Machine-learning estimates for materials that may not exist.

Calculations on the (013) surface of DySeI (space group Pmmn) (from the bulk band edges) with ML-r²SCAN+rVV10 (remark: 4f levels left out) yield an ionization potential of 6.32 eV. Calculations on the (10-1) surface of BiZnO3 (space group P-1) (from the bulk band edges) with ML-HSE06 yield an ionization potential of 6.16 eV. With ML-r2SCAN, we obtain for the (001) surface of Al2O5Te (space group P-1) (from the bulk band edges) an ionization potential of 5.81 eV. With ML-r²SCAN+U, we obtain for the (100) surface of WOF6 (space group Cm) (from the bulk band edges) an ionization potential of 9.54 eV. With ML-r2SCAN, we obtain for the (11-20) surface of ZnAl4As4Se (space group R3m) (from the bulk band edges) an ionization potential of 5.56 eV. With ML-r2SCAN, we obtain for the (110) surface of zinc metagermanate (space group C2/c) (from the bulk band edges) an ionization potential of 7.87 eV. Calculations on the (10-2) surface of BaTeF6 (space group P21/m) (from the bulk band edges) with ML-r2SCAN yield an ionization potential of 7.57 eV. With ML-r²SCAN+rVV10, we obtain for the (010) surface of Sr2BaCl2F4 (space group Pbcm) (from the bulk band edges) an ionization potential of 7.32 eV. Calculations on the (100) surface of dicalcium magnesium disilicate (space group P-421m) (from the bulk band edges) with ML-r2SCAN yield an ionization potential of 7.64 eV. Calculations on the (11-1) surface of Nb2Cu2O7 (space group C2/m) (from the bulk band edges) with ML-HSE06 yield an ionization potential of 8.53 eV. Calculations on the (100) surface of orthorhombic dysprosium orthochromite (from the bulk band edges) with ML-r2SCAN (remark: 4f levels left out) yield an ionization potential of 5.44 eV. With ML-HSE06, we obtain for the (11-2) surface of VNpTlO6 (space group C2) (from the bulk band edges) an ionization potential of 7.29 eV. Calculations on the (11-1) surface of In3KS5 (space group C2/m) (from the bulk band edges) with ML-r2SCAN yield an ionization potential of 5.51 eV. With ML-r²SCAN+U, we obtain for the (001) surface of CrNaAs2O7 (space group C2) (from the bulk band edges) an ionization potential of 7.43 eV. With ML-r2SCAN, we obtain for the (100) surface of Ba2Cu3VS6 (space group C2/c) (from the bulk band edges) an ionization potential of 4.31 eV. Calculations on the (001) surface of V2Mo2O11 (space group C2/m) (from the bulk band edges) with ML-r2SCAN yield an ionization potential of 8.37 eV. Calculations on the (010) surface of AuY2CaSrNaSe6 (space group P1) (from the bulk band edges) with ML-HSE06 yield an ionization potential of 5.20 eV. Calculations on the (0001) surface of Cd2CaAs2 (space group P-3m1) (from the bulk band edges) with ML-r2SCAN yield an ionization potential of 4.10 eV. Calculations on the (001) surface of K3ZrTiAgO5 (space group P21212) (from the bulk band edges) with ML-HSE06 yield an ionization potential of 2.83 eV. With ML-r2SCAN, we obtain for the (111) surface of Ga3Ru (space group P42/mnm) (from the bulk band edges) an ionization potential of 4.56 eV. With ML-HSE06, we obtain for the (010) surface of Li6PS5At (space group Cc) (from the bulk band edges) an ionization potential of 6.24 eV. Calculations on the (10-1) surface of Ta4K2O11 (space group C2/m) (from the bulk band edges) with ML-r²SCAN+rVV10 yield an ionization potential of 6.32 eV. With ML-r2SCAN, we obtain for the (0001) surface of Ni2Zr3MgLa6O18 (space group R-3) (from the bulk band edges) an ionization potential of 4.60 eV. With ML-HSE06, we obtain for the (510) surface of ZnSb2F8 (space group C2/m) (from the bulk band edges) an ionization potential of 8.19 eV.